{"compound": "Ag2GeS3 (110) covered by TiCoSb (100)", "method": "ML-r2SCAN+rVV10 with HSE06 band edges", "valence offset (film less substrate) [eV]": 0.24}
{"compound": "cubic SrZrO3 (100) covered by monoclinic Ga2O3 (100)", "method": "ML-r2SCAN+rVV10 with HSE06 band edges", "valence offset (film less substrate) [eV]": -0.64}
{"compound": "Pa-3 PtAs2(100) on P63/mmc MoSe2(0001)", "method": "ML-r2SCAN+rVV10 with HSE06 band edges", "valence offset (film less substrate) [eV]": 0.04}
{"compound": "R3m BaTiO3(11-20) on Pnma Sb2S3(100)", "method": "ML-r2SCAN+rVV10 with HSE06 band edges", "valence offset (film less substrate) [eV]": -1.71}